Machine-learning estimates for materials that may not exist (not simulated directly).

| crystal | space group | theory | magnetisation [T] |
|---|---|---|---|
| ZrTa5Fe7Co4 | P-6m2 | ML-r²SCAN | 0.79 |
| monoclinic Fe5CoAl6 | #10 | ML-r²SCAN | 0.00 |